Machine-learning estimates, not calculations

HfO2 [Pca21], Lu on Hf's site next to Se on O's site by ML-estimated HSE06 -> pairing energy (positive means attraction) for (Lu_Hf–Se_O)^{7+} formed from Lu_Hf^{1+} + Se_O^{6+} 1.54 eV